Properties predicted by machine learning (not first-principles results):

| Formula | Symmetry | Case | Functional | Remark | Result |
|---|---|---|---|---|---|
| Sc/β-Ga2O3 (100) | - | - | ML-r2SCAN meta-GGA | - | interface energy -6.83 J/m² |
| a-(SnO2)0.506(HfO2)0.345(In2O3)0.149 | - | - | ML-r2SCAN+rVV10 | a learned potential made the glass | formation energy -2.36 eV/atom |
| (0001)-oriented PtSeS surface | R3m | from the bulk band edges | ML-HSE06 hybrid DFT | - | ionization potential 5.74 eV |
| Th3Ge2 | P4/mbm | - | ML-DFT (PBEsol) | - | resistivity at 300 K 61 μΩ cm |